Estimated by a model fitted to DFT

Bi(01-12)/SrNb4O6(001) / ML-estimated r2SCAN+rVV10 / work of separation 0.8 J/m²
CaO2(001)/ZnF2(110) / ML-estimated r2SCAN+rVV10 / work of separation 0.6 J/m²
Cmc21 ZrGeTe4(010) on F-43m Li2AgSb(110) / ML-estimated r2SCAN+rVV10 / work of separation 0.5 J/m²
BaO2(001)/HgF2(110) / ML-estimated r2SCAN+rVV10 / work of separation 1 J/m²
MnAl(001)/hexagonal Co(0001) / ML-estimated r2SCAN+rVV10 / work of separation 4.4 J/m²
CuGaTe2(110)/CsBr(110) / ML-estimated r2SCAN+rVV10 / work of separation 0.2 J/m²
P4/mbm Mo3B2(201) on Pnma Pt2Ge3(100) / ML-estimated r2SCAN+rVV10 / work of separation 3.3 J/m²
monoclinic HfZrO4(001) [ferroelectric hafnia (100)]/CdP2(010) / ML-estimated r2SCAN+rVV10 / work of separation 0.7 J/m²